Provenance: each value below was estimated by a machine-learned model emulating the named method, and none was calculated or measured. Some random noise has been added.

Within the surrogate r2SCAN approximation, the energy of segregation (dopant at the optimal interface site minus dopant in the semiconductor) for the B_Ge substitutional defect at the interface between Lu5Si3 (relaxed from COD 7222809) and Ge(001) (remark: an idealized interface) takes the value -0.8 eV.
The interface segregation energy (referenced to the dopant inside the semiconductor, negative if the best interface site attracts it) that surrogate r2SCAN assigns to the Ni2Si (Co2Si type)/Ge(001) interface with Ga at a site normally held by Ge (remark: an idealized interface) is -0.5 eV.
If surrogate r2SCAN is used for a substitutional In atom sitting between the Sn film and the Si(110) surface (remark: an idealized interface), the resulting segregation energy (best interface site versus semiconductor bulk, negative values favour pile-up) is -0.9 eV.
Within the surrogate r2SCAN approximation, the dopant segregation energy (best interface site relative to the semiconductor interior, negative if the interface is preferred) for the Au_i defect sitting between the Lu film and the SiGe(110) surface (remark: an idealized interface) takes the value about -3.4 eV.
